Estimates for ideal, clean interfaces

ML-predicted r2SCAN+rVV10 gives orthorhombic Nb$_{2}$C (201) grown on MAX-phase Ti$_{2}$AlN (0001) an interfacial work of separation of 4.6 J/m2.
ML-predicted r2SCAN+rVV10 predicts that cubic TbHg (111) grown on cubic LaZn (110) has an interfacial work of separation of 2 J/m2.
ML-predicted r2SCAN+rVV10 gives L21 Co$_{2}$FeAl (110) grown on cubic AuZn (110) an interfacial work of separation of 3.1 J/m2.
ML-predicted r2SCAN+rVV10 gives hcp Lu (0001) grown on tetragonal MnGa (001) an interfacial work of separation of 3.3 J/m2.
ML-predicted r2SCAN+rVV10 gives Im-3m Cr(111) on Im-3m Nb(110) an interfacial work of separation of 3.6 J/m2.
ML-predicted r2SCAN+rVV10 predicts that tetragonal NbPd$_{3}$ (001) grown on cubic Cu$_{3}$Au (111) has an interfacial work of separation of 3.7 J/m2.
ML-predicted r2SCAN+rVV10 predicts that P63/mmc Pt2B(0001) on P63/mmc SrCuAs(0001) (remark: this method failed a lab check: work of separation) has an interfacial work of separation of 1.6 J/m2.
ML-predicted r2SCAN+rVV10 gives Pm-3m TiRe(110) on I-42d CuInTe2(110) (remark: this method failed a lab check: work of separation) an interfacial work of separation of 2.4 J/m2.